Machine-learning estimates, not calculations

| Crystal | Space group | System | Theory | Result |
|---|---|---|---|---|
| monoclinic HfO2 | - | complex of substitutional In on the Hf sublattice and a Cr_i interstitial | ML-estimated HSE06 | binding energy (positive if they attract) (Fermi level at mid-gap) 0.76 eV |
| diamond-cubic Ge | - | nearest-neighbour pair of the Ga-on-Ge substitution and an extra K atom between lattice sites | ML-predicted HSE06 | reaction energy gain for Ga_Ge(-1) + K_i(+1) → Ga_Ge–K_i(0) 0.42 eV |
| α-Al2O3 | - | Y occupying one Al site and Re occupying one Al site side by side | surrogate HSE06 | binding energy in the neutral charge state 0.28 eV |
| wurtzite ZnO | - | complex of Cd replacing a Zn atom and Ta replacing a Zn atom | ML-HSE06 | binding energy of the +2 complex 0.17 eV |
| bulk 2H-MoS2 | - | F_S-Sb_Mo pair | estimated HSE06 | binding energy (positive if they attract) (F_S(+1) + Sb_Mo(-1) → F_S–Sb_Mo(0)) 0.89 eV |
| 4H-SiC | - | Sc on Si's site next to Sn on Si's site | surrogate HSE06 | charge-neutral pair binding energy -0.05 eV |
| β-Ga2O3 | - | nearest-neighbour configuration of one K atom in an interstitial position and C on the O sublattice | ML-estimated HSE06 | binding energy (positive if they attract) (between neutral defects) 0.79 eV |
| monoclinic ZrO2 | - | first-neighbour pair formed by N substituting for O and an interstitial Cl atom | estimated HSE06 | binding energy (positive if they attract) (between neutral defects) 1.76 eV |
| fluorite CaF2 | - | Ga at a Ca site beside substitutional B on the Ca sublattice | ML-estimated HSE06 | stabilization energy of the pair in B_Ca(+1) + Ga_Ca(+1) → B_Ca–Ga_Ca(+2) 0.26 eV |
| wurtzite AlN | P63mc | Mo occupying one Al site as a nearest neighbour of Mo at a site normally held by Al | surrogate HSE06 | binding energy at E_F = mid-gap 0.05 eV |
| CuAu-I ordered InGaAs2 | - | complex of the H interstitial and Cl at an interstitial site at nearest-neighbour separation, an ordered alloy | estimated HSE06 | association energy for Cl_i(+1) + H_i(+1) → Cl_i–H_i(+2) 0.1 eV |
| tetragonal SnO | - | N substituting for O next to a Cr atom at an interstitial site | estimated HSE06 | binding energy (positive if they attract) (N_O(-1) + Cr_i(+3) → N_O–Cr_i(+2)) 1.14 eV |
| zinc-blende SiGe | F-43m | P on the Si sublattice in the first coordination shell of interstitial K, an ordered alloy | ML-estimated HSE06 | E_B (neutral) 0.17 eV |
| zinc-blende GaAs | - | nearest-neighbor pair of interstitial chromium and beryllium substituting for gallium | surrogate HSE06 | binding energy (attraction positive) for Be_Ga(-1) + Cr_i(+1) → Be_Ga–Cr_i(0) 0.54 eV |
| wurtzite GaN | P63mc | Ti in place of one Ga atom paired with interstitial F | ML-estimated HSE06 | binding energy (positive if they attract) (Ti_Ga(+1) + F_i(-1) → Ti_Ga–F_i(0)) 0.97 eV |
| InGaZnO4 | P2/m | Br_O-Ti_Zn pair, an ordered alloy | estimated HSE06 | Fermi-level-dependent binding energy at the valence band's top -1.08 eV |